Machine-learning estimates, not calculations

ferroelectric orthorhombic HfO2, Lu-for-Hf substitution complexed with a Ti-for-Hf substitution (Lu_Hf–Ti_Hf) | ML-estimated HSE06 | pairing energy (neutral pair from neutral constituents, isolated defects minus complex): 0.24 eV
4H-SiC, diffusion of interstitial P, charge state +1 | ML-predicted r²SCAN | migration barrier: 1.47 eV
AlN, As-for-N substitution complexed with a Zr-for-Al substitution (As_N–Zr_Al) | ML-estimated HSE06 (remark: shallow levels aren't counted) | trap level E_t − E_v (2+/+): 0.74 eV
θ-Al2O3 in C2/m, B on Al's site next to Cu on Al's site | ML-predicted HSE06 (remark: shallow levels aren't counted) | trap level E_t − E_v (-/2-): 3.78 eV